Learned estimates of DFT results for real and hypothetical materials

compound	symmetry	method	reflectance (633 nm) [%]
cubic AuNiBe₃Tb₁₈S₂₆	Fm3̄m	ML-r2SCAN	18
tetragonal CuPt₂TiBi	I4̄m2	ML-r2SCAN	55
cubic Mg₁₂NiEr₄	Im3̄m	ML-r2SCAN	66
rhombohedral Pd₇Bi₂MgCa₃	R3̄m	ML-r2SCAN	58
tetragonal PdZn₅Mg₁₇La₆	P4₂/mcm	ML-r2SCAN	69
cubic YSrF₄	F4̄3m	ML-r2SCAN	21
cubic Hf₄Fe₃Si₄Ni₃MoIr	F4̄3m	ML-r2SCAN	49
Mg3NiIr2Zn3	P-62m	ML-r2SCAN	62
orthorhombic Rh₁₆Pd₅Sc₃Hf₂	Aem2	ML-r2SCAN	67
tetragonal UBTe	I4/mmm	ML-r2SCAN	41
rhombohedral Zn₃GeTeIrSe₆	R3̄	ML-r2SCAN	26
Ti2IrTe2	C2/m	ML-r2SCAN	45
hexagonal Cu₁₅ScY₂	P6/mmm	ML-r2SCAN	65
monoclinic La₅SrAs₆	C2/m	ML-r2SCAN+rVV10	29
Ir2Pt9Sn	P4/mmm	ML-r2SCAN	69
Hf5NbRu4	P4/mmm	ML-r2SCAN	55